| Formula | Symmetry | Functional | Remark | Highest optical phonon frequency at Γ [1/cm] |
|---|---|---|---|---|
| Nb2CrSnHgO11 | P2_1/m, #11 | ML-r2SCAN | without LO-TO splitting | 946 |
| barium aluminum tantalate | Fm-3m, #225 | ML-r2SCAN | without LO-TO splitting | 783 |
| Na3Li(SiN2)2 | R-3 | ML-r2SCAN | without LO-TO splitting | 968 |
| Tl2MnF4 | I4/mmm, #139 | ML-r2SCAN+U | without LO-TO splitting | 379 |
| Ca2HfO4 | I4/mmm, #139 | ML-r2SCANh | without LO-TO splitting | 681 |
| Ba3TiSe5 | P-62c | ML-r2SCANh | without LO-TO splitting | 325 |
| UAl2BiPd2O8 | P1, #1 | ML-r2SCANh | without LO-TO splitting | 798 |
| CaLuScZrS6 | C2 | ML-r2SCAN+rVV10 | without LO-TO splitting | 343 |